## NaBaAlTeO6 (P4/nmm)
ML-r²SCAN results
hole mass: 1.9 m_e

## Al0.5625Ga0.4375N/Cd0.0625Zn0.9375O on GaN(10−10)
ML-HSE06 with spin–orbit coupling results
remark: this method failed a lab check
hole barrier from the first layer into the second: -0.4 eV